Approximate values from a learned model for real and hypothetical materials (not simulated directly):

single-layer α-In₂Se₃ (octahedral In down) supported on ZrN (100) by ML-r²SCAN+rVV10 with HSE06 band edges (remark: this method failed a lab check) => n-type SBH -0.5 eV
monolayer BiOI on Pt3Sn(111) by ML-r²SCAN+rVV10 with HSE06 band edges (remark: this method failed a lab check) => n-type SBH 0.0 eV
single-layer SnO supported on MoSi₂ (110) by ML-r²SCAN+rVV10 with HSE06 band edges (remark: this method failed a lab check) => n-type SBH 1.6 eV
single-layer α-In₂Se₃ (octahedral In down) supported on PtTe₂ by ML-r²SCAN+rVV10 with HSE06 band edges (remark: this method failed a lab check) => n-type SBH -0.4 eV
single-layer GaS supported on ZrSiTe by ML-r²SCAN+rVV10 with HSE06 band edges (remark: this method failed a lab check) => n-type SBH 1.3 eV
monolayer MoSSe (S side down) on ZrSiTe by ML-r²SCAN+rVV10 with HSE06 band edges (remark: this method failed a lab check) => n-type SBH 0.6 eV
single-layer BiOCl supported on 1T-TaS₂ by ML-r²SCAN+rVV10 with HSE06 band edges (remark: this method failed a lab check) => n-type SBH 0.6 eV
single-layer PdSe₂ supported on Ru (112̄0) by ML-r²SCAN+rVV10 with HSE06 band edges (remark: this method failed a lab check) => n-type SBH 1.2 eV
monolayer SnSe on Zr(10-10) by ML-r²SCAN+rVV10 with HSE06 band edges (remark: this method failed a lab check) => n-type SBH 0.7 eV
single-layer PbI₂ supported on TaSe₂ by ML-r²SCAN+rVV10 with HSE06 band edges (remark: this method failed a lab check) => n-type SBH 1.4 eV
single-layer InSe supported on NiSi₂ (110) by ML-r²SCAN+rVV10 with HSE06 band edges (remark: this method failed a lab check) => n-type SBH 0.5 eV
single-layer WS₂ supported on ZrTe₂ by ML-r²SCAN+rVV10 with HSE06 band edges (remark: this method failed a lab check) => n-type SBH 1.2 eV